These calculated values have been blurred a little, so none is exact.

Note on the Al–vacancy pair moving on the Nb sublattice in bcc Nb (Im-3m, no. 229): formation energy of a vacancy with approximate DFT-r2SCAN is about 2.60 eV.
Note that the approximate DFT-HSE06 (-4/-6) CTL below the CBM for the Va<sub>O</sub>–Va<sub>Zr</sub> pair in monoclinic hafnium zirconium oxide HfZrO<sub>4</sub> (Pc, no. 7, ordered alloy phase) (remark: v_O–v_Zr(-6) may not be converged) is -0.04 eV.
The entry for N substituting for Ge or Si at the Si<sub>0.5</sub>Ge<sub>0.5</sub>/Si(110) heterointerface (1.19×10¹⁴/cm²) (remark: another sort of site lies lower; the alloy is an ordered stand-in) records the approximate DFT-r2SCAN change in ΔE<sub>v</sub> and ΔE<sub>c</sub> (Si<sub>0.5</sub>Ge<sub>0.5</sub> − Si) as about -0.04 eV.
System: a SiO<sub>2</sub>(101) [I-42d]/NaNO<sub>3</sub>(0001) junction; functional: approximate r2SCAN+rVV10 with HSE06 band edges; CBO (SiO<sub>2</sub> − NaNO<sub>3</sub>): about 0.89 eV.
Turning to P21 HfZrO4(10-2) [ferroelectric hafnia (210)] on Pmc21 AlGaN2(100) [wurtzite (11-20)], the approximate r2SCAN+rVV10 with HSE06 band edges VBO (HfZrO<sub>4</sub> − AlGaN<sub>2</sub>) amounts to -1.10 eV.
Applied to the Al<sub>Mg</sub>–N<sub>O</sub> pair in cubic magnesium oxide MgO (Fm-3m, no. 225) (remark: Al_Mg–N_O(+4) may not be converged), approximate DFT-r2SCAN gives the metastable (+4/+3) CTL above the VBM as about -0.68 eV.
For the complex binding energy (energy released on pairing) for neutral defects of the B<sub>Ga</sub>–Mg<sub>Ga</sub> pair in ZB GaAs, approximate DFT-HSE06 yields 0.5 eV.
In approximate HSE06 (VASP, unrelaxed), the E<sub>seg</sub> relative to the bulk associated with substitutional S on the Si site (site 1, 3 Ge and 1 Si neighbors) in the film of an amorphous Ti<sub>0.50</sub>(Si,Ge)0.50 contact on Si<sub>0.5</sub>Ge<sub>0.5</sub> (wide sample 1) is about -2.21 eV.
Going by approximate DFT-r2SCAN, the migration barrier along [0 1 0] for Pd diffusing interstitially in orthorhombic YF<sub>3</sub> (Pnma, no. 62, q=+2, unpaired electrons: 2) (remark: If the spin changes on the way, to 0 unpaired electrons, the barrier in HSE06 could be as low as 1.63 eV) should be about 1.50 eV.
Result for the Li<sub>Ga</sub>–Sn<sub>Ga</sub> pair in wurtzite GaN (P6<sub>3</sub>mc, no. 186), approximate DFT-r2SCAN level, (+1/0) CTL above the VBM: about 0.2 eV.
Modelling Fe in place of Ga or In at the interface of In0.5Ga0.5As on InP(001) (1.43×10¹⁴ per cm²) with approximate DFT-r2SCAN, one finds that the dopant energy in bulk In<sub>0.5</sub>Ga<sub>0.5</sub>As relative to bulk InP is -0.1 eV.
Within approximate DFT-HSE06, the bulk-to-interface segregation energy ΔE<sub>seg</sub> (InP bulk reference) for Sc_Al or Sc_In at the In<sub>0.5</sub>Al<sub>0.5</sub>As/InP(001) interface (1.43×10¹⁴/cm²) comes to about 0.05 eV.
Using approximate DFT-HSE06, we find that the migration barrier in all three dimensions for In diffusing interstitially in fluorite-type CaF<sub>2</sub> (Fm-3m, no. 225, q=+3) (remark: r2SCAN's barrier changed by -0.52 eV from the smaller supercell to the larger, so it may not be converged in the cell's size; In r2SCAN a form with the displaced host atom further from the guest, or the host further rearranged, lies up to 0.4 eV below the lowest compact form; The lowest form's or the saddle's largest moves, in the smaller cell and then in HSE06, add up to over 0.8 Å, so HSE06's value is less sure) is about 1.96 eV.
The approximate DFT-HSE06 value of the CBO (Ge − Si) for the interface between Ge and the Si(111) substrate is about 0.4 eV.
At the approximate r2SCAN+rVV10 with HSE06 band edges level, the VBO (MgAl<sub>2</sub>Se<sub>4</sub> − CaF<sub>2</sub>) for a MgAl<sub>2</sub>Se<sub>4</sub>(0001)/CaF<sub>2</sub>(111) junction is 4.28 eV.
At the approximate DFT-HSE06 level, the (+4/+3) CTL below the CBM for the Al<sub>Hf</sub>–N<sub>O</sub> pair in monoclinic hafnium zirconium oxide HfZrO<sub>4</sub> (Pc, no. 7, ordered alloy phase) (remark: Al_Hf–N_O(+4) has rearranged away from the named sites) is 4.81 eV.
Evaluating the impurity energy at the interface relative to the Si interior for Be in place of Ge or Si at the interface of Si0.75Ge0.25 on Si(110) (0.6×10¹⁴ per cm²) (remark: the alloy is an ordered stand-in) with approximate DFT-r2SCAN gives -0.22 eV.
